Predictions of a model fitted to DFT (not first-principles results).

compound; symmetry; case; functional; remark; result
monoclinic gadolinium indium oxide (GdIn3O6); P2/c, no. 13; -; ML-r²SCAN+U, with HSE06's ε∞; -; static dielectric constant 14.2
tetragonal Ni10Ga3Cr5Al9Ca; P4/mmm, no. 123; -; ML-DFT-HSE06; -; estimated band gap 0.00 eV
monoclinic manganese silicide (Mn4Si3); P2_1/c, no. 14; neutral manganese-site vacancy, Mn-rich growth conditions; ML-DFT-r2SCAN; -; formation energy 1.54 eV
monolayer MoS2 on PdTe2; -; -; ML-r²SCAN+rVV10 with HSE06 band edges; this method failed a lab check; electron barrier 0.65 eV
a-Ba0.9La0.1O1.05/Ge; -; -; ML-r²SCAN with hybrid band edges; "a learned potential made the glass; this method failed a lab check"; electron barrier 1.69 eV
amorphous Si76La24 oxynitride with 5% N; -; -; ML-DFT-r2SCAN; a learned potential made the glass; static dielectric constant 8.4
rhombohedral ArSr14Sb7P7(3-1-21) surface; R3, no. 146; -; ML-r²SCAN+rVV10; -; ionization potential 3.35 eV
tetragonal RbN3(112)/GeO2(110) (I-42d) junction; -; -; ML-r²SCAN+rVV10; this method failed a lab check; work of separation 0.99 J/m²
trigonal AlZnSbTe; P3m1, no. 156; -; ML-r²SCAN+rVV10; without LO-TO splitting; highest zone-center phonon 322 cm-1
Al0.25Ga0.75As0.25P0.75–Al0.9375Ga0.0625As0.25Sb0.75 heterointerface, strained to InAs0.875P0.125 (001); -; -; ML-HSE06 + SOC; this method failed a lab check; electron barrier from the first layer into the second 0.77 eV
BaCa3Te4O16; Pbam; -; ML-DFT-r2SCAN; -; estimated band gap 2.66 eV
hexagonal MoS2(0001)/hexagonal SrCuAs(0001) interface; -; -; ML-r²SCAN+rVV10 with HSE06 band edges; -; valence offset (film less substrate) -1.22 eV